All results below come from a machine-learned surrogate that estimates what the named method would give; none is a calculation or measurement. Some random noise has been added.

Note on an interface between a-Sc0.8Y0.2O1.5 and Si(001) containing one F atom in an interstitial position (remark: an idealized interface; a learned potential made the glass): energy of segregation (dopant at the optimal interface site minus dopant in the semiconductor) with ML-predicted DFT (r2SCAN) is about -3.5 eV.
In ML-predicted DFT (r2SCAN), the bulk-to-interface segregation energy associated with the C_i defect at the interface between Hf2Si and Ge(001) (remark: an idealized interface) is -4.3 eV.
With the ML-predicted DFT (r2SCAN) functional, the solute segregation energy (energy with the dopant at its preferred interface site less that with it in the semiconductor) for Zn occupying one Si site at the buried interface of Rh2Sb-covered Si(110) (remark: an idealized interface) works out to -1.67 eV.
This section concerns the As_Si substitutional defect placed at the Sb-on-SiGe(001) interface (remark: an idealized interface), whose dopant segregation energy in ML-predicted DFT (r2SCAN) is -0.94 eV.
For B on a host lattice site at the interface that Si(001) forms with a-Zr0.9Al0.1O1.95 (remark: an idealized interface; a learned potential made the glass), the ML-predicted DFT (r2SCAN) interfacial segregation energy (energy at the preferred interface site, taking the semiconductor interior as zero) is about -0.3 eV.
In ML-predicted DFT (r2SCAN), the dopant segregation energy (positive if the dopant prefers the semiconductor interior to every interface site) associated with a single N interstitial at the Lu (hcp)/SiGe(001) interface (remark: an idealized interface) is about -3.5 eV.
In the case of a single Zr interstitial at the interface between La5Si3 (relaxed from COD 1531377) and Si(001) (remark: an idealized interface), the best-site segregation energy from ML-predicted DFT (r2SCAN) is -1.6 eV.
